Crystal	Space group	Case	Theory	Remark	Result
C₆H₁₀N₄O₄	Cc	-	ML-r2SCAN+rVV10	-	bulk modulus 20.1 GPa
PdZr₆Sb₂	P-62m	-	ML-r2SCAN meta-GGA	-	plasma frequency 3.22 eV
Fe(110) [Im-3m]/BaZnO₂(01-12) [P3₁21] Schottky contact	-	-	ML-r2SCAN+rVV10 with HSE06 band edges	this method failed a lab check	electron barrier 1.16 eV
Sr₄P₂O(101) [I4/mmm]/CdF₂(110) [Fm-3m], lattice match 2	-	-	ML-r2SCAN+rVV10	this method failed a lab check	work of separation 1.84 J/m²
GaZn₄AlNa₆O₁₀	Ima2	-	ML-r2SCAN meta-GGA	-	electron effective mass 0.39 electron masses
Sn(100)–BiOI monolayer interface	-	-	ML-r2SCAN+rVV10	-	unrelaxed work of separation 0.30 J/m²
Ru(0001)/C(110) (diamond type)	-	-	ML-r2SCAN+rVV10	this method failed a lab check	work of separation 5.21 J/m²
ZrBa₂Se₂S₂	Pnma	-	ML-r2SCANh	-	predicted band gap 2.28 eV
junction between AlSb and Al₀.₇₅In₀.₂₅As, strained to InP (001)	-	-	ML-HSE06 with spin–orbit coupling	this method failed a lab check	hole barrier from the first layer into the second 0.79 eV
junction between β-AlGa₀.₅In₀.₅O₃ and β-AlGaO₃, strained to β-Ga₂O₃ (010)	-	-	an ML model of a dielectric-dependent hybrid with spin–orbit coupling	this method failed a lab check	hole barrier from the first layer into the second -0.04 eV
Y₃Tb₃B₂S₁₂	P2₁	-	ML-r2SCAN meta-GGA	without LO-TO splitting	highest zone-center phonon 741 cm⁻¹
Mg₃CaO₄	Pmmm	-	ML-r2SCAN meta-GGA	-	electronic permittivity 3.22
amorphous 46Al₂O₃–45.3HfO₂–8.8TiO₂ (mol%)	-	-	ML-r2SCAN with HSE06's shift	a learned potential made the glass; this method failed a lab check	predicted Tauc gap 4.42 eV
Zn0.125Cd0.875S0.1875Se0.5Te0.3125/In0.5Al0.4375Ga0.0625P on InP(001)	-	-	ML-HSE06 with spin–orbit coupling	this method failed a lab check	electron barrier from the first layer into the second 0.58 eV
Tl3Sc3HfS8	R-3m	-	ML-r2SCAN+rVV10	-	electron effective mass 0.79 electron masses
Cu₂TiHfGe₃O₁₂(40-1) slab	C2/m	-	ML-r2SCAN+rVV10	-	ionization energy 7.07 eV
C₁₂H₁₆MgO₈	C2/m	-	ML-HSE06 hybrid DFT	-	predicted band gap 4.39 eV
amorphous SiO2/HfO2 with an oxide layer of 50% W and 50% Mo	-	-	ML-r2SCAN meta-GGA	a learned potential made the glass; this method failed a lab check; the HfO2 is largely crystalline	threshold shift -0.217 V
Zn2PbWC2O10	C2/m	-	ML-r2SCAN meta-GGA	-	formation energy -1.72 eV per atom
Mo(110)/scheelite-type SrMoO₄(112)	-	-	ML-r2SCAN+rVV10 with HSE06 band edges	-	electron barrier 0.79 eV
FeCu₂GeSe₄(110) slab	Pmn2₁	from the bulk band edges	ML-HSE06 hybrid DFT	-	ionization energy 5.57 eV
Mg₂P₃O₈(110) slab	C2/m	from the bulk band edges	ML-HSE06 hybrid DFT	-	ionization energy 6.56 eV
Mo₄V₃YbSr₈O₂₄(10-2) slab	P2₁/c	from the bulk band edges	ML-r2SCAN+U	-	ionization energy 3.75 eV
Al₃GaSb₄	P-43m	neutral gallium vacancy (VGa), in the gallium-rich limit	ML-r2SCAN+rVV10	-	formation energy 2.85 eV